According to ML-r2SCAN+rVV10 with HSE06 band edges, a $\mathrm{Br_{Se}}$ center in Se (space group P3$_1$21, #152) (at the chemical potential limit most favorable to the defect) (remark: further charges may be stable) has a defect formation energy with E$_F$ halfway between the VBM and CBM of 1.70 eV.

According to ML-r²SCAN, Sr$_3$Ru deposited on a-HfO$_2$, with 7 interfacial O atoms per nm² (remark: a learned potential made the glass) has a rigid work of separation of 2.83 J m⁻².

At the ML-r²SCAN level, U$_{12}$Co$_3$Ni$_8$Rh (space group P$\bar{3}$m1, #164) shows a B$_0$ of 127 GPa.

According to ML-GGA-PBEsol, ZrZnGa (space group P6$_3$mc, #186) has a formation enthalpy of -0.55 eV atom⁻¹.

At the ML-r²SCAN level, Ti8Nb13AlRe4 (space group P4/mmm) shows a formation enthalpy of -0.15 eV atom⁻¹.

At the ML-r2SCAN+U level, LiUSiO5 (space group C2/c) (remark: without LO-TO splitting) shows an ω$_{max}$(Γ) of 1003 cm⁻¹.

According to ML-r²SCAN, a (312) slab of Ti$_5$TaC$_5$ (space group C2/m, #12) has a work function of 3.80 eV.

At the ML-r²SCAN level, a (10$\bar{1}$7) slab of LiTiS$_2$ (space group R$\bar{3}$m, #166) shows a work function of 3.94 eV.